Machine-learning estimates, not calculations

C15 YPt₂(111)/cubic Si(100) interface; ML-r²SCAN+rVV10 (remark: this method failed a lab check: work of separation); work of separation: 3 J/m²